Estimated by a model fitted to DFT

Q: What does ML-estimated r²SCAN+rVV10 give for Pt (111) on anti-rutile-structured Ti2N (101) (remark: this method has passed no lab check, and failed one on pairs that react)?
A: The ideal work of separation is 4.55 J/m².